Compound & Symmetry & Functional & L* value \\
\hline
Pr₂In₅Sn & Cmcm & ML-DFT-r2SCAN & 83.3 \\
Sr3Ag4P2 & C2/m & ML-DFT-r2SCAN & 72.7 \\
Ca₂PdFe₂ & R3̄m & ML-DFT-r2SCAN & 75.9 \\
Hf₂IrCu & P2₁/m & ML-DFT-r2SCAN & 76.2 \\
Hf₃Ti₃MnO₃ & Pbca & ML-DFT-r2SCAN & 77.1 \\
TaRh5Ga6 & P-4 & ML-DFT-r2SCAN & 76.0 \\
Ta₃Gd₂N & P4₁32 & ML-DFT-r2SCAN & 77.5 \\
BaCuCoGe₂ & I4̄m2 & ML-DFT-r2SCAN & 72.2 \\
Hf₄ZrSc₈Ga₂ & Pmc2₁ & ML-DFT-r2SCAN & 78.5 \\
Pd₃Au₂In₈ & Cmmm & ML-DFT-r2SCAN & 86.1 \\
La₄AgSn₆PdRh₈ & R3m & ML-DFT-r2SCAN & 76.1 \\
Ni₅Cu₂In & I4/mmm & ML-DFT-r2SCAN & 83.8 \\
Ba₄Mg₂NiPt₃S & P2₁/c & ML-r²SCAN+rVV10 & 69.3 \\
AlGa₃Sn₆Ru₄Pt₂ & P4/mmm & ML-DFT-r2SCAN & 73.5 \\
Y₂MgRu₉ & P4/mmm & ML-DFT-r2SCAN & 86.4 \\
Nb₄Ru₅Au & P4/mmm & ML-DFT-r2SCAN & 81.5 \\
Mg₆Sc₅Zn₄Sn₂₅ & I4/mmm & ML-DFT-r2SCAN & 86.8 \\
Zn₃Cu₃Ni₁₆Ge₂Pt₂ & P1 & ML-DFT-r2SCAN & 83.1 \\
Ba₅Pd₃ & C2/m & ML-DFT-r2SCAN & 69.3 \\
SrTaVIr₂ & I4̄m2 & ML-DFT-r2SCAN & 72.6 \\
TeTiNbPt & P4mm & ML-DFT-r2SCAN & 76.3 \\
Pt4Rh5Ir & P-1 & ML-DFT-r2SCAN & 91.6 \\
MnPd3 & Fm-3m & ML-DFT-r2SCAN & 81.5 \\
Sc₆Fe₉Ge₃N₂ & Cmcm & ML-DFT-r2SCAN & 76.0 \\